Cmcm SnSe(111) on P63mc GaN(0001)B, fit 4 was studied in ML-r2SCAN+rVV10 (remark: this method failed a lab check), where its separation work equals 1.62 J/m².

MnCs2As4O12 in P2_1/c was studied in ML-r2SCAN+U, where its estimated band gap equals 2.67 eV.